- BiSc7Ga24S48 (R3, rhombohedral): ML-r²SCANh E_form -1.10 eV/atom
- aluminum nitride/Mg0.25Cd0.0625Zn0.6875O interface, coherently strained to (0001)-oriented AlN: ML-HSE06 + spin-orbit coupling (remark: this method failed a lab check) CBO (Mg0.25Cd0.0625Zn0.6875O − AlN) -1.58 eV